Machine-learning estimates for possibly hypothetical materials

ML-r²SCAN run on Ra3CdSi2O8 (space group P-3m1) (remark: without LO-TO splitting) finished: highest-frequency Γ mode without LO–TO splitting = 975 cm^-1